{"compound": "orthorhombic CaO4V2", "space_group": "C2221", "system": "interstitial oxygen diffusion, ion charge: -2, path: the easiest", "method": "ML-HSE06 on a learned potential's paths", "E_mig [eV]": 0.47}
{"compound": "tetragonal La2O5Se2Zr2", "space_group": "I4/mmm", "method": "ML-DFT (r2SCAN)", "static dielectric constant ε_0": 17.5}
{"compound": "orthorhombic O4RuV", "space_group": "Cmmm", "method": "ML-DFT (r2SCAN)", "bulk modulus K [GPa]": 268}
{"compound": "AcIn3S6", "space_group": "Pnma", "method": "ML-r2SCAN+rVV10", "estimated band gap [eV]": 1.56}
{"compound": "tetragonal BiKO12Sr2Ti4", "space_group": "P4mm", "system": "Vac_O, in the growth that favours it most", "method": "ML-r2SCAN with HSE06 band edges", "remark": "further charges may be stable", "formation energy with the Fermi level at midgap [eV]": -0.38}
{"compound": "CaS(100) (Fm-3m)/RuTe(100) (P213) stack", "method": "ML-r2SCAN+rVV10", "remark": "this method failed a lab check", "W_sep [J/m2]": 0.67}
{"compound": "junction between Hg0.5Cd0.5Se and GaSb on a (001) GaSb substrate", "method": "ML-HSE06+SOC", "remark": "this method failed a lab check", "conduction band offset ΔE_c (positive if lower in Hg0.5Cd0.5Se) [eV]": 1.05}
{"compound": "tetragonal LaO8Sb2Y", "space_group": "I-4", "method": "ML-DFT (r2SCAN)", "m_h* [m_e]": 5.5}
{"compound": "monoclinic CeFRbSe2", "space_group": "P21/m", "system": "interstitial fluorine diffusion, ion charge: -1, path: the easiest", "method": "ML-r2SCAN+rVV10 on a learned potential's paths", "E_mig [eV]": 0.48}
{"compound": "junction between β-Al1.25Ga0.75O3 and β-Al0.75In0.5Ga0.75O3 on a (010) β-Ga2O3 substrate", "method": "an ML model of a dielectric-dependent hybrid+SOC", "remark": "this method failed a lab check", "valence band offset ΔE_v (positive if lower in β-Al0.75In0.5Ga0.75O3) [eV]": -0.10}
{"compound": "tetragonal BaGa6Pt", "space_group": "P4/mmm", "method": "ML-DFT (r2SCAN)", "ΔE_f [eV per atom]": -0.56}
{"compound": "monoclinic FeO9Sb3", "space_group": "Cc", "method": "ML-HSE06, on the structure from r2SCAN+U", "ε_∞": 4.04}
{"compound": "monoclinic Ge2O7SrZr", "space_group": "P21/c", "method": "ML-DFT (r2SCAN)", "electron band mass [m_e]": 0.50}
{"compound": "monoclinic Br4HgKRb", "space_group": "P21/m", "method": "ML-r2SCAN+rVV10", "m_h* [m_e]": 1.39}
{"compound": "Pt3Cu4", "space_group": "R-3", "system": "(21-31) surface", "method": "ML-DFT (r2SCAN)", "surface energy γ [J/m2]": 1.72}
{"compound": "tetragonal CaFLaSe2", "space_group": "P4/nmm", "system": "at 300 K", "method": "ML-r2SCAN+rVV10", "lattice thermal conductivity κ_l in the absence of isotopic disorder [W m-1 K-1]": 3.7}